compound & space group & method & static dielectric constant κ \\
\hline
manganese(II) metavanadate & C2/c, No. 15 & ML-r2SCAN+U and HSE06 & 8.8 \\